compound & theory & mass per unit volume [g cm⁻³] \\
\hline
a-As–Sb–Se (29 at.% As, 18 at.% Sb and 53 at.% Se) & an ML model of a learned potential & 4.70 \\